These calculated values have been blurred a little, so none is exact

HfO2 (space group Pca21), Ar migration by the interstitial mechanism, polar orthorhombic, charge 0 | approximate r²SCAN | barrier to migration in the [1 0 0] direction 1.44 eV